Predictions of a model fitted to DFT for known or invented materials:

Al2TiO5 [Amm2] was studied in ML-DFT-r2SCAN, where its electronic dielectric constant equals 3.82.

Within ML-DFT-r2SCAN, Tl3Er7In6O24 [R-3, rhombohedral] is found to have a lattice contribution to the thermal conductivity at 300 K (directional average, single isotope per element, r2SCAN + BTE) of 3.6 W/m-K.

a cubic ScAs(100)/orthorhombic SrSnO3(010) stack was studied in ML-r2SCAN+rVV10 with HSE06 band edges (remark: this method failed a lab check), where its Schottky barrier Φn equals 0.13 eV.

A dilute Bi solute in hafnium [P6_3/mmc, hexagonal] was studied in ML-DFT-r2SCAN, where its enthalpy of solution from the pure element equals -0.21 eV.

diamond(100) with a HfAl3 overlayer was studied in ML-r2SCAN with HSE06 band edges (remark: this method failed a lab check), where its Schottky barrier Φn equals 4.14 eV.

Cd2Cu3F10 [C2/m, monoclinic] was studied in ML-r2SCAN+U, where its predicted Eg equals 2.81 eV.

Te on a lattice site (TeS) in sulfur [P6_3/mmc, hexagonal] was studied in ML-r2SCAN with HSE06 band edges (remark: further charges may be stable), where its donor level (+/0) above Ev equals 0.17 eV.

Sc4CoIrAu2 [R-3m, rhombohedral] was studied in ML-DFT-r2SCAN, where its shear modulus G equals 52 GPa.

Ca2Rh15Sb2 [R-3m, rhombohedral] was studied in ML-DFT-r2SCAN, where its predicted Eg equals 0.00 eV.

Within ML-r2SCAN+rVV10, Cs2Bi2ZnSe5 [Pnma, orthorhombic] is found to have a me* of 0.39 mₑ.

the orthorhombic Zn2SnO4(001) [spinel (100)]/cubic ScN(100) interface was studied in ML-r2SCAN+rVV10 with HSE06 band edges, where its ΔEv (Zn2SnO4 relative to ScN) equals -2.00 eV.

Within an ML model of a learned potential, glassy Mg0.37Y0.38Si0.25O1.44 is found to have a mass density (ρ) of 3.91 g/cm^3.

cobalt (112) [Cmce, orthorhombic] was studied in ML-DFT-r2SCAN, where its surface energy equals 2.47 J m-2.

AlSb0.375As0.625/AlSb0.625As0.375 (substrate: InP(001)) was studied in ML-HSE06+SOC (remark: this method failed a lab check), where its ΔEv (AlAs0.625Sb0.375 relative to AlAs0.375Sb0.625) equals -0.22 eV.

HfNi2Sn2 [P4/nmm, tetragonal] was studied in ML-DFT-r2SCAN, where its predicted Eg equals 0.00 eV.

Cd6TeSe5 [Pmm2, orthorhombic] was studied in ML-r2SCAN+rVV10, where its shear modulus G equals 13.9 GPa.